Rough figures, taken from calculations and perturbed at random.

The table lists the approximate HSE06 binding energy of the complex for neutral pair from neutral constituents (positive means attraction) for the complex formed by a Ni interstitial defect and a substitutional As atom in diamond cubic silicon (No. 227) (remark: As_Si–Ni_i(0) is lower with its parts further apart) as about -0.2 eV.
The approximate r2SCAN+rVV10 with HSE06 band edges prediction for the conduction band discontinuity ΔE$_{c}$ (positive if higher in CdPSe$_{3}$) of 1L-CdPSe$_{3}$/1L-WS$_{2}$ is 0.32 eV.
For F on C's site next to a vacancy of C in 4H-SiC (P63mc), the approximate r2SCAN (1+/0) defect level above the top of the valence band is about 1.6 eV.
The approximate r2SCAN value of the rigid work of separation for crystalline MoOs on amorphous Al2O3 (remark: a learned potential made the glass) is about 2.27 J/m².
The value we adopt for the approximate HSE06 (0/1-) defect level below the bottom of the conduction band of the complex formed by an Y dopant on a Hf site and a Ti dopant on a Hf site in ferroelectric orthorhombic hafnium oxide is 5.22 eV.
Estimated n-type SBH for HfSe$_{2}$ monolayer contacted by NiTe$_{2}$ (remark: this method failed a lab check: a barrier's change between two contacts, against spectra) (approximate r2SCAN+rVV10 with HSE06 band edges): 0.61 eV.
This section concerns Cu$_{2}$O (110) (Pn-3m)/Zn$_{2}$SnO$_{4}$ (010) (Imma) [spinel (110)], whose valence band discontinuity ΔE$_{v}$ (positive if higher in Cu$_{2}$O) in approximate r2SCAN+rVV10 with HSE06 band edges is 0.6 eV.
Here the (1+/0) defect level above the top of the valence band for the complex formed by a Zn dopant on an Al site and a Ge dopant on an Al site in alpha-alumina is given by approximate PBE0 as 0.25 eV.
What does approximate r2SCAN give for the change in band lineup (Al$_{0.25}$Ga$_{0.75}$N minus GaN) of an interstitial hydrogen atom at the interface of Al$_{0.25}$Ga$_{0.75}$N grown on (0001)-oriented GaN (at a coverage of 2.85 × 10¹⁴ atoms cm⁻²)? -0.06 eV.
Using approximate r2SCAN+rVV10 with HSE06 band edges, we find that the conduction band discontinuity ΔE$_{c}$ (positive if higher in Cu$_{3}$NbS$_{4}$) for P-43m Cu3NbS4(110) on F-43m GaN(110) is 0.88 eV.
This section concerns In0.5Al0.125Ga0.375Sb/In0.625Ga0.375Sb on In0.4375Ga0.5625Sb(001), whose conduction band discontinuity ΔE$_{c}$ (positive if higher in In$_{0.625}$Ga$_{0.375}$Sb) in approximate HSE06 with spin–orbit coupling is -0.4 eV.
The predicted energy barrier for three-dimensional migration for interstitial Au (Au$_{i}$) diffusion in zinc-blende ZnSe (No. 216, singly positive), using approximate HSE06, is 0.13 eV.
System: amorphous Sc$_{0.8}$Dy$_{0.2}$O$_{0.91}$N$_{0.39}$ on a GaN substrate (remark: a learned potential made the glass; 4f levels left out); functional: approximate r2SCAN with hybrid band edges; valence band discontinuity ΔE$_{v}$ (positive if higher in GaN): about 0.03 eV.
The approximate HSE06 with spin–orbit coupling number for the conduction band discontinuity ΔE$_{c}$ (positive if higher in Al$_{0.9375}$Ga$_{0.0625}$N) of Al0.625Ga0.375N/Al0.9375Ga0.0625N on GaN(0001) is about 0.73 eV.
Result for the complex formed by a vacancy on the Be sublattice and a F dopant on an O site in wurtzite beryllium oxide, approximate r2SCAN level, lowest total energy found for defects 2.72 Å apart minus that of the nearest pair in the -1 charge state: 1.23 eV.
In the case of 1L-HfS$_{3}$/1L-GeS, the conduction band discontinuity ΔE$_{c}$ (positive if higher in HfS$_{3}$) from approximate r2SCAN+rVV10 with HSE06 band edges is -2.0 eV.
